Calculated results with some random noise added

crystal, system, functional, remark, result
polar orthorhombic HfO2, Sc_Hf-Ta_Hf complex, approximate HSE06, -, binding energy in the neutral charge state 4.03 eV
α-Al2O3, nearest-neighbor pair of Mg replacing an Al atom and Ca on the Al site, approximate HSE06, the host may rearrange around Ca_Al–Mg_Al(+1), (+1/0) level measured from the valence band maximum 0.84 eV